Machine-learning estimates, not calculations

Crystal, Method, Remark, Work of interfacial separation [J m-2]
rhombohedral scandium chloride (0001) with a cubic MgAu(110) overlayer, estimated r2SCAN+rVV10, this method failed a lab check: work of separation, 0.27